Surrogate-model predictions

With estimated r²SCAN+rVV10, we obtain for hexagonal MgTe(101̄0) on a cubic BaF₂(111) substrate a work of separation of 0.76 J/m².
With estimated r²SCAN+rVV10, we obtain for orthorhombic As₂O₅(100) on a zinc-blende AlSb(100) substrate a work of separation of 2.82 J/m².
Calculations on Pnma Pt2Ge3(100) on Imma MgB7(001) with estimated r²SCAN+rVV10 (remark: this method failed a lab check: work of separation) yield a work of separation of 3.24 J/m².
Calculations on trigonal MgO₂H₂(0001) on a cubic Li₂Se(111) substrate with estimated r²SCAN+rVV10 yield a work of separation of 0.42 J/m².
Calculations on tetragonal Hf₃Si₂(110) on a tetragonal TiAl(101) substrate with estimated r²SCAN+rVV10 yield a work of separation of 3.77 J/m².
Calculations on Cmc21 SrBi2Ta2O9(100) on Fm-3m AgBr(100) with estimated r²SCAN+rVV10 yield a work of separation of 0.69 J/m².
With estimated r²SCAN+rVV10, we obtain for Ba(110) on top of BaO(110) (remark: this method failed a lab check: a work of adhesion's change between two substrates) a work of separation of 0.87 J/m².
With estimated r²SCAN+rVV10, we obtain for tetragonal TiAl₃(112) on a tetragonal PtS(112) substrate (remark: this method failed a lab check: work of separation) a work of separation of 2.68 J/m².
With estimated r²SCAN+rVV10, we obtain for Fm-3m Au(110) on I-42m Cu2ZnGeSe4(101) (remark: this method failed a lab check: work of separation) a work of separation of 1.32 J/m².
Calculations on α-Pa(101) on an antifluorite Ir₂P(100) substrate with estimated r²SCAN+rVV10 yield a work of separation of 6.49 J/m².
Calculations on hexagonal Cd(101̄0) on an orthorhombic Bi₂TeO₆(110) substrate with estimated r²SCAN+rVV10 (remark: this method failed a lab check: work of separation) yield a work of separation of 1.54 J/m².
Calculations on tetragonal NbP(001) on a trigonal ZrTe₂(0001) substrate with estimated r²SCAN+rVV10 yield a work of separation of 1.88 J/m².